Predictions of a model fitted to DFT for real and hypothetical materials (not simulated directly).

ML-HSE06 hybrid DFT predicts that Ag3(CO3)2 (space group P-1) has a predicted bandgap energy of 0.78 eV.

ML-HSE06 hybrid DFT gives ScAl7As24O72 (space group P-1) a predicted bandgap energy of 4.15 eV.